Surrogate-model predictions

## I4/mcm Hf2Si(101) on I4/mcm Co2B(211)
ML-r2SCAN+rVV10 results
work of separation (WoS): 4.19 J m-2

## PtGe(001) on a V2AlC(0001) substrate
ML-r2SCAN+rVV10 results
work of separation (WoS): 3.73 J m-2